Machine-learning estimates, not calculations

{"formula": "alpha-Al2O3", "sg": "R-3c", "case": "Sb_Al-Ti_Al complex", "xc": "estimated HSE06", "remark": "shallow levels aren't counted", "0/-1 level below the conduction band minimum [eV]": 2}
{"formula": "4H-SiC", "case": "Ge_Si substitutional defect directly beside Ge substituting for C", "xc": "ML-estimated HSE06", "remark": "shallow levels aren't counted", "transition level below conduction band (+1/0) [eV]": 2.77}
{"formula": "monoclinic HfO2", "sg": "P21/c", "case": "1NN complex of a single Lu atom replacing Hf with one Cr atom in an interstitial position", "xc": "surrogate HSE06", "remark": "shallow levels aren't counted", "distance of the +3/+2 level below the conduction band [eV]": 4.37}
{"formula": "α-GaN", "case": "interstitial Cu next to interstitial H", "xc": "surrogate HSE06", "remark": "shallow levels aren't counted", "transition level below conduction band (+2/0) [eV]": 1.06}